Neither calculated nor measured, every value below is a machine-learned model's estimate of what the named method would find. Some random noise has been added.

Checked the ML-predicted HSE06 binding energy (separated minus paired, all defects neutral) for the Hf_i defect and a single Fe atom replacing Ge side by side in SiGe (F-43m) and got 2.34 eV.
This section concerns the 1NN complex of an interstitial Fe atom with Ni substituting for Si in SiGe, whose pairing energy (isolated neutral defects minus neutral pair, positive if bound) in ML-predicted HSE06 is 2.2 eV.
ML-predicted r2SCAN+rVV10 puts the interfacial work of separation (both surfaces relaxed, impurity retained by the one that binds it more strongly) for Fe(110) bonded to WO3(001) (monoclinic tungsten trioxide structure) with 0.44 ML of Ti in between (remark: this method failed a lab check: a work of adhesion's change between two substrates) at 2.21 J/m2.
For an extra Co atom between lattice sites bound to the Mg3V complex in germanium, the ML-predicted HSE06 interstitial detachment energy (cost of moving the added interstitial far from the cluster, all species neutral) is 2.1 eV.
[ML-predicted HSE06] The neutral-pair binding energy for the 1NN complex of a single Li interstitial with an empty Hf lattice site in HfZrO4 (Pc) is 5.7 eV.
Modelling Ag(111) in contact with Ti-ended Mn5Si3-type Ti5Si3(10-11) across an interface containing O at 0.18 monolayer coverage (remark: this method has passed no lab check, and failed one on pairs that react) with ML-predicted r2SCAN+rVV10, one finds that the film-substrate work of separation (including relaxation, with the impurity remaining on the surface where it is more stable) is 1.9 J/m2.
The ML-predicted r2SCAN+rVV10 value of the relaxed adhesion energy (work per area to split the interface, minimized over which surface keeps the impurity) for Ag(001) bonded to WSi2(001) (molybdenum disilicide structure) with N at a coverage of 1/3 ML in between (remark: this method has passed no lab check, and failed one on pairs that react) is about 1.90 J/m².
For a system consisting of a complex of P occupying one Si site and substitutional H on the Ge site at nearest-neighbour separation in SiGe, ordered as zinc blende (the real alloy is random), the ML-predicted HSE06 binding energy (energy released when two neutral defects form a neutral pair) is 1.7 eV.
The relaxed work of separation (cost per unit area of detaching the film, with the impurity on the more favourable face) obtained with ML-predicted r2SCAN for Cu(001) deposited over an amount of P equivalent to 1/4 ML on ZrO2(-111) (baddeleyite structure) (remark: not checked against measurements) is about 0.3 J/m².
Entry for the complex formed when one S atom in an interstitial position joins a monovacancy with two Be substituted in its first shell in silicon: ML-predicted HSE06 sequential binding energy (energy with which the preformed neutral cluster holds one further neutral interstitial) = 5.9 eV.
ML-predicted r2SCAN+rVV10 | an interface holding Cr at a coverage of 1/4 ML between Au(111) and Ti-ended Ti2SC(0001) (211 MAX structure) (remark: this method has passed no lab check, and failed one on pairs that react) | film-substrate work of separation (including relaxation, with the impurity remaining on the surface where it is more stable) | about 4.0 J/m2
With the ML-predicted r2SCAN functional, the minimum segregation energy (interface minus semiconductor interior, at the most favourable site) for an interface between AuZn and Ge(001) containing a single S interstitial (remark: an idealized interface) works out to -1.9 eV.
For a single Sc interstitial sitting between the Y2Au (relaxed from COD 2018284) film and the SiGe(001) surface (remark: an idealized interface), the energy of segregation (dopant at the optimal interface site minus dopant in the semiconductor) at the ML-predicted r2SCAN level of theory is -1.3 eV.
With ML-predicted r2SCAN+rVV10, the relaxed work of adhesion for the CuAu(101)/rock salt-type TaN(110) junction incorporating 2.4 atoms of H per square nanometre (remark: this method has passed no lab check, and failed one on pairs that react) is 2.2 J/m2.
Note that the ML-predicted HSE06 neutral-pair binding energy (positive when the pair is more stable than its separate neutral parts) for interstitial Al as a nearest neighbour of Nb at an interstitial site in SiGe, ordered as zinc blende (the real alloy is random) is 0.8 eV.
